amorphous SiO₂/HfO₂ with a mixed-oxide dipole layer (75% Be, 25% Gd) by ML-DFT-r2SCAN (remark: a learned potential made the glass; this method failed a lab check; the HfO2 is largely crystalline) -> threshold voltage shift -0.089 V
amorphous SiO2/HfO2 with an oxide layer of 50% Gd and 50% Nb, at 10.9×10¹⁴ cations/cm² by ML-DFT-r2SCAN (remark: a learned potential made the glass; this method failed a lab check; the HfO2 is largely crystalline) -> threshold voltage shift -0.208 V
amorphous SiO2/HfO2 with an oxide layer of 50% Tc and 50% Tm, at 10.9×10¹⁴ cations/cm² by ML-DFT-r2SCAN (remark: a learned potential made the glass; this method failed a lab check; the HfO2 is largely crystalline) -> threshold voltage shift -0.191 V
amorphous SiO₂/HfO₂ with a mixed-oxide dipole layer (75% Nd, 25% La) by ML-DFT-r2SCAN (remark: a learned potential made the glass; this method failed a lab check; the HfO2 is largely crystalline) -> threshold voltage shift -0.597 V